A fitted model's guesses for known or invented materials (not simulated directly):

Crystal	Method	Remark	E-modulus [GPa]
amorphous Zn0.65Zr0.22In0.13O1.285	ML-r²SCAN+rVV10	a learned potential made the glass	103
amorphous In44Ge26Te30	ML-r²SCAN+rVV10	a learned potential made the glass	40
amorphous Bi44Te34Nb22 oxide	ML-r²SCAN+rVV10	a learned potential made the glass	49
amorphous AlBOxNy (Al:B = 69:31, O:N = 76:24)	ML-r²SCAN+rVV10	a learned potential made the glass	147
amorphous La0.45Ta0.43Al0.12O1.93	ML-r²SCAN+rVV10	a learned potential made the glass	89
amorphous Ba89B11 oxynitride with 6% N	ML-r²SCAN+rVV10	a learned potential made the glass	36
amorphous Si–N–H (56 at.% Si, 14 at.% N and 30 at.% H, ρ = 1.639 g/cm³)	ML-r²SCAN+rVV10	a learned potential made the glass	45
As5Ge5Hf90 glass	ML-r²SCAN+rVV10	a learned potential made the glass	98
amorphous B49H30N21 at 1.986 g/cm³	ML-r²SCAN+rVV10	a learned potential made the glass	171
amorphous In0.43Y0.3Te0.27O1.635	ML-r²SCAN+rVV10	a learned potential made the glass	84
amorphous Ni28Fe21Co29B22	ML-r2SCAN	a learned potential made the glass; the modulus is about 15% above a fully relaxed glass's	163
amorphous Hf0.78Mg0.15La0.07O1.815	ML-r²SCAN+rVV10	a learned potential made the glass	140